Estimates for ideal, clean interfaces

When P63/mmc GaS(0001) on Pnnm RuSb2(010) is calculated with ML-r2SCAN+rVV10, the interfacial work of separation is 0.27 J m⁻².